amorphous Sr88Zr7Si5 oxynitride with 50% N; ML-r2SCAN+rVV10 (remark: a learned potential made the glass); Young's modulus E 49 GPa
film of RuAl (110) on NaTaO3 (001); ML-r2SCAN+rVV10 with HSE06 band edges; φBn 0.3 eV